These notes report only estimates from a machine-learned model of what the named methods would give, not calculations or measurements. Some random noise has been added.

With the estimated r²SCAN functional, the solute segregation energy (energy with the dopant at its preferred interface site less that with it in the semiconductor) for Be substituting for Si in the interfacial region of a-In0.8Nb0.2O1.7/Si(001) (remark: an idealized interface; a learned potential made the glass) works out to about -1.61 eV.
According to estimated r2SCAN+rVV10, the relaxed film-substrate work of separation for Ta(110) on GaN(10-10) (wurtzite structure) with 3.0e14 atoms/cm² of Mg trapped beneath the film (remark: this method failed its lab check) equals 2.39 J/m^2.
We consider the Nb(110)/Si-ended La2SiO5(010) (X1 oxyorthosilicate structure) junction incorporating 0.44 ML of Cl (remark: not checked against measurements), for which the estimated r²SCAN interfacial work of separation (both surfaces relaxed, impurity retained by the one that binds it more strongly) is about 0.16 J/m^2.
If you need the minimum segregation energy (interface minus semiconductor interior, at the most favourable site) for substitutional Ga on the Si site at an interface site in the a-Ta0.9Nb0.1O2.5/Si(001) stack (remark: an idealized interface; a learned potential made the glass), estimated r²SCAN gives 0.31 eV.
We consider interstitial Cr next to interstitial H in diamond cubic Si (Fd-3m), for which the estimated HSE binding energy of the complex for neutral pair from neutral constituents (positive = bound) is 1.3 eV.
The estimated HSE number for the binding energy (positive if they attract) (between neutral defects) of a nickel–lithium defect pair (Ni_i–Li_Zn) in wurtzite zinc oxide (P6_3mc) is about 2.9 eV.
Method: estimated r²SCAN; property: relaxed separation work (lower of the values for leaving the impurity on the film or on the substrate); structure: an interface holding 8.2e14 Si atoms per square centimetre between NiAl(110) and TaB(111) (CrB structure) (remark: not checked against measurements); value: about 2.0 J/m^2.
We report the estimated r²SCAN segregation energy (best interface site versus semiconductor bulk, negative values favour pile-up) for one P atom in place of a host Si atom at the SiGe(110) face beneath a layer of Sn (white tin) (remark: an idealized interface) as about -1.19 eV.
System: an overlayer of Ag(111) on VN(001) (rock salt structure) with 8.4e14 Cr atoms per square centimetre at the buried interface (remark: not checked against measurements); functional: estimated r²SCAN; relaxed work of separation (impurity left on the energetically preferred surface): 2.1 J/m^2.
The estimated HSE data give the E_bind (> 0 is attractive) for neutral pair from neutral constituents for antimony substituting for oxygen adjacent to an oxygen vacancy defect in wurtzite ZnO as 1.5 eV.
The full dissociation energy (cost of separating the cluster into a vacancy and individual dopants, all neutral) for the dopant-decorated vacancy GaSn3V in silicon-I, according to estimated HSE, is 3.6 eV.
Estimated r²SCAN | In(101) deposited over B at 1.20 monolayer coverage on Al-ended Ta2AlC(0001) (211 MAX structure) (remark: not checked against measurements) | film-substrate work of separation (including relaxation, with the impurity remaining on the surface where it is more stable) | about 0.7 J/m^2
Estimated work of separation (relaxed separated slabs minus the joined interface, per unit area, with the impurity on its preferred side) for Al2O3(0001) (corundum structure) coated with TiN(001), with a sheet density of 9.2e14 C atoms per cm² at the boundary (remark: not checked against measurements) (estimated r²SCAN): about 0.6 J/m^2.
According to estimated HSE, the complex binding energy for neutral defects (positive = bound) for the Br_{Si}–Ba_{Ge} complex in zinc-blende Si0.5Ge0.5 (ordered alloy phase) equals about 3.44 eV.
In this work, the binding energy (positive if they attract) (between neutral defects) for In on Si's site next to Re on Ge's site in zinc-blende SiGe (F-43m, an ordered alloy) at the estimated HSE level is -0.2 eV.
As for a calcium-on-germanium substitution complexed with interstitial boron in zinc-blende Si0.5Ge0.5 (ordered alloy), the binding energy E_b for neutral defects (isolated defects minus complex) with estimated HSE comes out at about 3.3 eV.
For the Rh(001)/ThO2(111) (fluorite structure) interface after the addition of C at an areal density of 6.5 nm^-2 (remark: not checked against measurements), the relaxed film-substrate work of separation expected from estimated r²SCAN is about 0.5 J/m^2.
In this work, the relaxed separation energy per unit area for the W(110)/PtCoO2(11-20) (delafossite structure) junction incorporating 9.5e14 Cl atoms per square centimetre (remark: not checked against measurements) at the estimated r²SCAN level is 0.13 J/m^2.
